Estimated by a model fitted to DFT

## A-lanthanum(III) oxide, La–Mo complex (La(i)–Mo(La))
ML-predicted HSE06 results
remark: shallow levels aren't counted
(−1/0) CTL below the CBM: 0.76 eV

## beta-Si3N4 (space group P63/m), As on N's site next to Be on Si's site
estimated HSE06 results
remark: shallow levels aren't counted
(−2/−1) CTL below the CBM: 2.58 eV

## ferroelectric orthorhombic hafnium dioxide, K–W complex (K(i)–W(Hf))
ML-predicted HSE06 results
remark: shallow levels aren't counted
(−2/0) CTL below the CBM: 1.26 eV

## theta-aluminium oxide, Ge–F complex (Ge(Al)–F(O))
surrogate HSE06 results
remark: shallow levels aren't counted
(−2/0) CTL below the CBM: 0.23 eV